the calcium platinum oxide Ca6PtO8 (space group Fm-3m) was studied in ML-r2SCAN, where its E_coh with spin-orbit coupling equals 5.44 eV per atom.

Zn11Pb (space group I41/amd) was studied in ML-r2SCAN, where its real part of the relative permittivity at 633 nm equals -34.4.

Within ML-HSE06, Sr3LaV3O12 (space group P-1) is found to have an optical anisotropy Δn of 0.044.

Within ML-r2SCAN, the (113) facet of W-Al compound W3Al8 (space group C2/m) is found to have a mean tensile surface stress (τ_11 + τ_22)/2 of 2.56 N/m.